formula; space group; functional; adsorption energy of H by RPBE [eV]
GaZr5Sb2(112) surface; I4/mcm; ML-RPBE; -1.1